{"compound": "tetragonal Ni2CoSr3P3N3", "space_group": "No. 129", "method": "ML-DFT (r2SCAN)", "unscreened plasma frequency [eV]": 2.67}
{"compound": "monoclinic MnTa3", "space_group": "No. 8", "method": "ML-DFT (r2SCAN)", "unscreened plasma frequency [eV]": 3.64}
{"compound": "Ba2Hg7Bi5Sb", "space_group": "P21/m", "method": "ML-r2SCAN+rVV10", "unscreened plasma frequency [eV]": 2.16}
{"compound": "monoclinic Re5Au2", "space_group": "No. 15", "method": "ML-DFT (r2SCAN)", "unscreened plasma frequency [eV]": 3.59}
{"compound": "tetragonal Pt2YGeSi", "space_group": "No. 129", "method": "ML-DFT (r2SCAN)", "unscreened plasma frequency [eV]": 4.92}
{"compound": "Ta12V4Ge3Pd5Ru", "space_group": "Pm", "method": "ML-DFT (r2SCAN)", "unscreened plasma frequency [eV]": 2.24}
{"compound": "monoclinic MgB3RuPt4", "space_group": "No. 4", "method": "ML-DFT (r2SCAN)", "unscreened plasma frequency [eV]": 3.09}
{"compound": "tetragonal Mo4Ge7", "space_group": "No. 116", "method": "ML-r2SCAN, from the Fermi surface", "mean plasma frequency [eV]": 1.70}
{"compound": "tetragonal Ti5Si5Se4S", "space_group": "No. 129", "method": "ML-DFT (r2SCAN)", "unscreened plasma frequency [eV]": 2.60}
{"compound": "tetragonal Cu4CoSc5", "space_group": "No. 123", "method": "ML-DFT (r2SCAN)", "unscreened plasma frequency [eV]": 4.54}
{"compound": "CeRhAuSi", "space_group": "Cmcm", "method": "ML-DFT (r2SCAN)", "unscreened plasma frequency [eV]": 2.74}
{"compound": "monoclinic RhPdTe4", "space_group": "No. 6", "method": "ML-r2SCAN+rVV10", "unscreened plasma frequency [eV]": 3.96}
{"compound": "hexagonal V2BS", "space_group": "No. 194", "method": "ML-DFT (r2SCAN)", "Drude plasma frequency calculated with r2SCAN [eV]": 3.87}
{"compound": "MgNiSi", "space_group": "Pnma", "method": "ML-DFT (r2SCAN)", "unscreened plasma frequency [eV]": 4.80}
{"compound": "Sr2Ir2Si2B", "space_group": "C2/m", "method": "ML-DFT (r2SCAN)", "unscreened plasma frequency [eV]": 3.22}
{"compound": "monoclinic PdTaTi4", "space_group": "No. 12", "method": "ML-DFT (r2SCAN)", "unscreened plasma frequency [eV]": 3.29}